| Formula | Space group | Case | Theory | Result |
|---|---|---|---|---|
| KDyS2 | R-3m | 300 K | ML-r2SCAN+rVV10 | monoisotopic lattice thermal conductivity 5.3 W/m-K |
| Sr2CrO3 | Immm | temperature: 300 | ML-r²SCAN | direction-averaged phonon thermal conductivity of the isotopically pure crystal at 300 K from the Boltzmann transport equation with r2SCAN 9.3 W/m-K |
| SrMg3Zn4Te8 | Ibam | - | ML-r2SCAN+rVV10 | direction-averaged phonon thermal conductivity of the isotopically pure crystal at 300 K from the Boltzmann transport equation with r2SCAN 0.89 W/m-K |
| ferric niobate | P-421m | 300 K | ML-r2SCAN+U | monoisotopic lattice thermal conductivity 4.7 W/m-K |
| Cs2KRb2Np3O12 | Im-3m | at 300 K | ML-r²SCAN | monoisotopic lattice thermal conductivity 3.4 W/m-K |
| Sr2MnHgS8 | P1 | temperature: 300 | ML-r2SCAN+rVV10 | direction-averaged phonon thermal conductivity of the isotopically pure crystal at 300 K from the Boltzmann transport equation with r2SCAN 0.90 W/m-K |
| SrCa2Te2Se | Pmn21 | temperature: 300 | ML-r2SCAN+rVV10 | direction-averaged phonon thermal conductivity of the isotopically pure crystal at 300 K from the Boltzmann transport equation with r2SCAN 3.02 W/m-K |
| KTlSeO3·3H2O | P31c | 300 K | ML-r²SCAN | monoisotopic lattice thermal conductivity 0.79 W/m-K |
| Cu3Co9O16 | Cm | 300 K | ML-r2SCAN+U | monoisotopic lattice thermal conductivity 19.1 W/m-K |
| lithium iron sulfate fluoride | P-1 | 300 K | ML-r2SCAN+U | monoisotopic lattice thermal conductivity 2.02 W/m-K |
| BaW2O6(TeO3) | Pnma | 300 K | ML-r²SCAN | monoisotopic lattice thermal conductivity 1.58 W/m-K |
| Zn2O(CN2) | P3m1 | - | ML-r2SCAN+rVV10 | direction-averaged phonon thermal conductivity of the isotopically pure crystal at 300 K from the Boltzmann transport equation with r2SCAN 9.5 W/m-K |
| plumbous oxide | I4cm | temperature: 300 | ML-r²SCAN | direction-averaged phonon thermal conductivity of the isotopically pure crystal at 300 K from the Boltzmann transport equation with r2SCAN 4.9 W/m-K |
| KLi5Nb6O12 | P213 | at 300 K | ML-r²SCAN | monoisotopic lattice thermal conductivity 7.6 W/m-K |
| Ag2In2SiO6 | Cc | - | ML-r2SCAN+rVV10 | direction-averaged phonon thermal conductivity of the isotopically pure crystal at 300 K from the Boltzmann transport equation with r2SCAN 1.48 W/m-K |
| HgMg2S3 | Cmc21 | 300 K | ML-r2SCAN+rVV10 | monoisotopic lattice thermal conductivity 2.06 W/m-K |